Machine-learning estimates, not calculations

{"compound": "P4mm PbTiO3(100) on Pm-3m RbAu(100)", "method": "ML-r²SCAN+rVV10", "ideal work of separation (W_sep) [J m-2]": 0.7}
{"compound": "MoN (10-10)/PrOCl (001) interface", "method": "ML-r²SCAN+rVV10", "remark": "this method failed a lab check: work of separation", "ideal work of separation (W_sep) [J m-2]": 0.6}